Estimates for ideal, clean interfaces

{"formula": "cubic SrHg(111)/cubic HfRu(100)", "xc": "surrogate r²SCAN+rVV10", "ideal work of separation [J/m^2]": 2.52}
{"formula": "cubic GaSb(111)A/cubic ZnTe(111)A", "xc": "surrogate r²SCAN+rVV10", "ideal work of separation [J/m^2]": 0.9}